ML estimates for known or invented materials (not calculations).

[ML-DFT-r2SCAN] AlGaCu2I4Br4 (space group #11): r2SCAN electronic dielectric constant = 3.80
[ML-DFT-r2SCAN] Cs12Be4Ag3P3C2O20 (space group #2): optical dielectric constant = 2.84
[ML-r2SCAN and r2SCAN+rVV10] BaTe2O3 (space group #54): optical dielectric constant = 4.42
[ML-DFT-HSE06] K3In6SBr3O11 (space group #160): optical dielectric constant = 3.23